Machine-learning estimates for materials that may not exist:

We ran ML-r2SCAN on Mg16Mn4P7Pd2 (No. 3) and found that its CIELAB lightness is 72.
We ran ML-r2SCAN on YNiAuSi2 (P4/nmm) and found that its CIELAB lightness is 74.